{"compound": "amorphous Sb32Ge19S49", "method": "ML-r²SCAN+rVV10", "remark": "a learned potential made the glass", "density [g/cc]": 4.13}